Neural-network predictions (not calculations).

When Ag3Sn on N-terminated diamond(001) is calculated with ML-r2SCAN with HSE06 band edges (remark: this method failed a lab check), the n-type SBH is 3.32 eV.

When V2Ga5 on c-BN(001) is calculated with ML-r2SCAN with HSE06 band edges (remark: this method failed a lab check), the n-type SBH is 3.06 eV.

We ran ML-r2SCAN with HSE06 band edges on LaSi deposited on SiGe(110) (remark: this method failed a lab check) and found that its n-type SBH is 0.68 eV.

We ran ML-r2SCAN with HSE06 band edges on PdBi$_2$ deposited on AlSb(110) (remark: this method failed a lab check) and found that its n-type SBH is 1.03 eV.

We ran ML-r2SCAN with HSE06 band edges on VH2 on Si(111), with segregated W (remark: this method failed a lab check) and found that its n-type SBH is 0.36 eV.

When OsO$_2$ deposited on Ge(100) is calculated with ML-r2SCAN with HSE06 band edges (remark: this method failed a lab check), the n-type SBH is 0.47 eV.

When HfMo$_2$ deposited on AlGaN$_2$(000$\bar{1}$) is calculated with ML-r2SCAN with HSE06 band edges (remark: this method failed a lab check), the n-type SBH is 1.20 eV.

We ran ML-r2SCAN with HSE06 band edges on Ti$_2$Cu$_3$ deposited on AlN(0001) (remark: this method failed a lab check) and found that its n-type SBH is 2.81 eV.

When Ti$_3$Pd$_5$ deposited on AlN(000$\bar{1}$) is calculated with ML-r2SCAN with HSE06 band edges (remark: this method failed a lab check), the n-type SBH is 2.46 eV.

We ran ML-r2SCAN with HSE06 band edges on Ti$_2$Ga deposited on Si(100) (remark: this method failed a lab check) and found that its n-type SBH is 0.30 eV.

When TaV$_2$ deposited on AlGaN$_2$(0001) is calculated with ML-r2SCAN with HSE06 band edges (remark: this method failed a lab check), the n-type SBH is 1.14 eV.

We ran ML-r2SCAN with HSE06 band edges on Co$_2$Si deposited on BAs(110) (remark: this method failed a lab check) and found that its n-type SBH is 1.42 eV.

We ran ML-r2SCAN with HSE06 band edges on K deposited on c-BN(110) (remark: this method failed a lab check) and found that its n-type SBH is 1.21 eV.

When WP$_2$ deposited on AlGaN$_2$(0001) is calculated with ML-r2SCAN with HSE06 band edges (remark: this method failed a lab check), the n-type SBH is 1.64 eV.

We ran ML-r2SCAN with HSE06 band edges on Mo3S4 on 3C-SiC(001) (remark: this method failed a lab check) and found that its n-type SBH is 0.23 eV.

When TaV$_2$ deposited on 6H-SiC(0001) is calculated with ML-r2SCAN with HSE06 band edges (remark: this method failed a lab check), the n-type SBH is 0.88 eV.